Properties predicted by machine learning for materials that may not exist (not first-principles results):

Formula & Space group & Method & Remark & Result \\
\hline
amorphous Hf85Zr11Ta4 oxide & - & ML-r2SCAN+rVV10 & a learned potential made the glass & ΔE$_{f}$ -3.7 eV atom⁻¹ \\
Re on β-Ga2O3(100) & - & ML-DFT-r2SCAN & - & interfacial energy σ 2.4 J m-2 \\
MnAg$_{53}$ & #216 & ML-DFT-r2SCAN & - & B$_{0}$ 102 GPa \\
Gd$_{3}$GaZr$_{3}$O$_{12}$ & #146 & ML-DFT-r2SCAN & - & B$_{0}$ 178 GPa \\